ML estimates for possibly hypothetical materials (not first-principles results).

| Formula | Space group | System | Method | Remark | Result |
|---|---|---|---|---|---|
| BaAcBS4 | P21/m | antisite sulfur on the actinium sublattice (S_Ac) | ML-DFT-HSE06 | further charges may be stable | E(0/1−) - E_VBM 0.91 eV |
| orthorhombic Sr2In2O5(100) covered by hexagonal NiSb(10-10) | - | - | ML-r²SCAN+rVV10 with HSE06 band edges | this method failed a lab check | n-SBH 0.88 eV |
| Sc2MoIr11Sn2Fe2 | P4mm | (101) surface plane | ML-DFT-r2SCAN | - | surface formation energy 2.29 J/m^2 |
| K9Ge2B3S12 | P21/c | - | ML-DFT-HSE06 | - | estimated band gap 3.57 eV |
| amorphous C39Si22H17B22 at 1.778 g/cm³ | - | - | ML-r²SCAN+rVV10 | a learned potential made the glass | Young modulus 113 GPa |
| SrZr0.75Hf0.25O3/AgTaO3 heterojunction grown on SrTiO3(001) | - | - | an ML model of a dielectric-dependent hybrid + SOC | this method failed a lab check | conduction band step from SrZr0.75Hf0.25O3 to AgTaO3 -1.75 eV |
| Ba2SrYAgTe5 | R-3m | - | ML-DFT-r2SCAN | - | effective mass of electrons 0.49 m_e |
| LuVO4 | I41/a | substitutional nitrogen on the oxygen site (N_O), optimal growth conditions for forming the defect | ML-r²SCAN with HSE06 band edges | further charges may be stable | defect formation energy with EF halfway between the VBM and CBM 2.93 eV |
| LiMgP | F-43m | - | ML-DFT-r2SCAN | - | ε∞ (r2SCAN) 6.30 |
| Nb6AsTe2 | P-62m | - | ML-DFT-r2SCAN | - | ΔHf -0.28 eV/atom |
| ZnScYTe2Se2 | C2 | - | ML-r²SCAN+rVV10 | without LO-TO splitting | highest optical phonon frequency at Γ 247 1/cm |
| Zr3O3P2 | Cm | (010) surface, from the bulk band edges | ML-DFT-HSE06 | - | ionization potential (IP) 4.95 eV |